Machine-learning estimates, not calculations

estimated HSE06 gives the first-neighbour pair formed by Y substituting for Ga and a single Be interstitial in zinc-blende GaAs (remark: shallow levels aren't counted) a transition level above valence band (+2/0) of 1.03 eV.
ML-estimated HSE06 gives the Al_In-Ga_P complex in zinc-blende InP a binding energy (positive if they attract) (Al_In(0) + Ga_P(0) → Al_In–Ga_P(0)) of 0.22 eV.
ML-HSE06 gives the Sn-on-Si substitution paired with Cl substituting for Si at nearest-neighbour distance in 4H-SiC (remark: shallow levels aren't counted) a 0/-1 charge-state transition energy above the VBM of 2.52 eV.
surrogate HSE06 gives the Cr_i defect immediately neighbouring a vacant Hf site in polar orthorhombic HfO2 (remark: shallow levels aren't counted) a thermodynamic -3/-4 level above the valence band of 5.07 eV.
estimated HSE06 predicts that Sb occupying one Ge site as a nearest neighbour of N occupying one Si site in SiGe, ordered as zinc blende (the real alloy is random) has a binding energy of the pair in charge state 0 of 1.15 eV.
ML-predicted HSE06 gives a N interstitial beside an In atom occupying an Al site in rhombohedral LaAlO3 a binding energy at E_F = the valence band's top of 0.01 eV.
ML-estimated HSE06 predicts that Zn at a site normally held by Al in the first coordination shell of Na on the Al sublattice in theta-Al2O3 (remark: shallow levels aren't counted) has a E_C − ε(-1/-2) of 4.81 eV.
surrogate HSE06 predicts that the first-neighbour pair formed by substitutional Mg on the B site and Nb at a site normally held by B in cubic BN (remark: shallow levels aren't counted) has a transition level above valence band (0/-1) of 4.41 eV.
ML-estimated HSE06 gives interstitial F and Si at a site normally held by Hf on neighbouring sites in HfZrO4 [Pc] (an ordered alloy) (remark: shallow levels aren't counted) a transition level above valence band (0/-1) of 1.3 eV.
ML-predicted HSE06 predicts that P on interstitial sites with charge -1 in zinc-blende ZnTe has a rate-limiting migration barrier of 0.71 eV.
surrogate r2SCAN predicts that vacancy-mediated Mn diffusion in Ga2O3 [C2/m] (β-phase, on Ga's site, paired with a vacancy of Ga, charge -2) has an energy barrier for diffusion (excluding formation) of 2.37 eV.
estimated HSE06 gives a complex of substitutional Br on the O sublattice and a N_i interstitial in α-quartz GeO2 [P3121] a binding energy evaluated at the host's own trapped hole's level of -1.49 eV.
ML-HSE06 predicts that a single Ni interstitial adjacent to a vacant O site in cubic Y2O3 [Ia-3] has a charge-conserving binding energy for v_O(+1) + Ni_i(+1) → v_O–Ni_i(+2) of 0.54 eV.
surrogate HSE06 gives a nearest-neighbor pair of substitutional Mn on the Al sublattice and La on the Al site in wurtzite AlN (remark: shallow levels aren't counted) a transition level above valence band (+1/0) of 1.36 eV.
ML-estimated HSE06 gives interstitial Be next to interstitial K in hafnon (HfSiO4) a defect-pair binding energy for Be_i(0) + K_i(-1) → Be_i–K_i(-1) of 1 eV.
estimated HSE06 gives Lu substituting for Al next to a single Mg atom replacing Al in zinc-blende AlAs (remark: shallow levels aren't counted) a transition level above valence band (0/-1) of 0.06 eV.
estimated HSE06 gives Cd on Si's site next to interstitial K in α-quartz SiO2 (remark: shallow levels aren't counted) a -1/-3 charge-state transition energy above the VBM of 7.78 eV.
estimated HSE06 gives the nearest-neighbour configuration of Ta substituting for Be and a single B atom replacing Be in wurtzite BeO a binding energy in the neutral charge state of 2.94 eV.
estimated HSE06 gives the Fe_i defect with an extra Cr atom between lattice sites as its nearest neighbour in hexagonal GaN a binding energy for E_F pinned at the valence band's top of -1.96 eV.
ML-estimated HSE06 gives the Si_Ca-W_Ca pair in CaF2 [Fm-3m] (remark: shallow levels aren't counted) a transition level above valence band (0/-1) of 7.91 eV.
estimated HSE06 gives the Na interstitial with the Co_i defect as its nearest neighbour in silicon an energy lowering upon pairing, Co_i(0) + Na_i(+1) → Co_i–Na_i(+1) of 0.11 eV.
ML-predicted HSE06 gives Cd on Zr's site next to interstitial Cu in monoclinic ZrO2 a neutral-state association energy of 6.21 eV.
ML-predicted HSE06 gives a complex of B replacing a W atom and Ta at a W site in 2H-WSe2 [P63/mmc] a pair binding energy at total charge -2 of -0.29 eV.
ML-estimated HSE06 gives the Sc-on-In substitution adjacent to S substituting for O in bixbyite In2O3 a binding energy of the pair in charge state +6 of 0.42 eV.